These calculated values have been blurred a little, so none is exact

In0.5Ga0.5As, with In and Ga in alternate (001) planes (the real alloy is mostly random), C on interstitial sites [+2] by approximate r2SCAN → migration energy (within the (0 0 1) plane) 0.64 eV
Hf0.5Zr0.5O2 in hafnia's polar orthorhombic form, with Hf and Zr in alternate (001) planes, nearest-neighbor pair of the oxygen vacancy and a Si_Hf substitution by approximate HSE06 → binding energy for Si_Hf(-1) + v_O(0) → Si_Hf–v_O(-1) 0.72 eV
α-quartz SiO2, Al replacing a Si atom next to Hf replacing a Si atom by approximate HSE06 (remark: the host may rearrange around Al_Si–Hf_Si(+1)) → binding energy of the pair in charge state +1 -0.03 eV
wurtzite AlN in P63mc, Ge_Al-Ti_Al pair by approximate HSE06 → thermodynamic charge transition level (+2/+1) from the valence band 2.79 eV